Estimated by a model fitted to DFT

Crystal; Case; Theory; Binding energy (positive if they attract) (S_Si(0) + vanadium_i(0) → S_Si–vanadium_i(0)) [eV]
diamond cubic Si; complex formed by a substitutional sulfur impurity and a vanadium interstitial; estimated hybrid DFT (HSE06); 1.65